Within ML-r2SCAN+rVV10, monoclinic TaIrSe₄ (No. 8) is found to have a B0 of 44.0 GPa. tetragonal LaYSb₂O₈ (No. 82) was studied in ML-DFT-r2SCAN, where its B0 equals 132 GPa. Within ML-r2SCAN+rVV10, cubic Tl₂SnI₆ (No. 225) is found to have a B0 of 17.7 GPa. Bi3FeNb12O36 (P1) was studied in ML-DFT-r2SCAN, where its B0 equals 105 GPa.